Estimates, from a fitted model

# ML-estimated melting point [kelvins]; ML-estimated coefficient of thermal conductivity [W/(m K)]; ML-estimated bulk modulus [gigapascals]; ML-estimated enthalpy of formation ΔH_f [eV per atom]
NiIr2: 2017, 72, 296, 0.02
Ag3Si5: 1004, 12, 91, 0.09
Br2O5: 378, 2.2, 17.1, 0.03
KLaGeTe4: 1075, 0.71, 17.9, -0.98
CaAgF3: 1127, 1.5, 70, -2.93
SrV6: 1463, 7.9, 93, 0.12
Zn2As: 936, 9, 63, -0.17
LiTcBr4: 609, 1.2, 13.6, -0.97
Mn2O: 1634, 10, 117, -1.16
ErSi2: 1668, 28, 97, -0.56
Nd5Pt2: 1371, 1.4, 54, -0.74
Rb1.67Cs0.33TeBr6: 946, 0.43, 14.4, -1.17
CsGdZn4As4: 1484, 1.4, 44.1, -0.66
YTa6As2P2: 2346, 10, 188, -0.78
OsNb4: 2441, 51, 230, -0.21
IrTl: 1446, 14, 133, 0.24